Estimated by a model fitted to DFT

When the Si_{Hf}–Zn_{Hf} pair in ZrHfO4 in Pc, #7 (alloy in an ordered configuration) is calculated with ML-predicted HSE (remark: shallow levels aren't counted), the (0/-) acceptor level above the valence band is 1.27 eV.
We ran ML-predicted HSE on the Se_{O}–H_{i} pair in monoclinic HfO2 and found that its E_bind (energy cost of separating the pair) for Fermi energy at mid-gap is 0.35 eV.
When diffusion of carbon-site hydrogen via carbon vacancies in SiC in F-43m, #216 (3C, 1- charge state) is calculated with ML-predicted r²SCAN, the migration barrier is 3.16 eV.
When an aluminum dopant on a gallium site neighboring interstitial vanadium in alpha-GaN is calculated with ML-predicted HSE, the E_bind (energy cost of separating the pair) for Al_{Ga}[0] + vanadium_{i}[3+] -> (Al_{Ga}–vanadium_{i})[3+] is 0.02 eV.
When the Nb_{Ga}–Sn_{Ga} pair in β-Ga2O3 in C2/m, #12 is calculated with estimated HSE (remark: shallow levels aren't counted), the (3+/2+) triple donor level below the conduction band is 1.72 eV.
We ran ML-estimated HSE on Zr on Al's site next to interstitial F in α-Al2O3 in R-3c (remark: shallow levels aren't counted) and found that its (+/0) donor level above the valence band is 1.22 eV.
We ran ML-estimated HSE on the I_{Si}–Cr_{i} pair in Si-I (remark: shallow levels aren't counted) and found that its (+/0) donor level above the valence band is 1.07 eV.
When the Cu_{Si}–S_{O} pair in low quartz (SiO2) is calculated with ML-HSE (remark: shallow levels aren't counted), the (-/2-) double acceptor level above the valence band is 5.37 eV.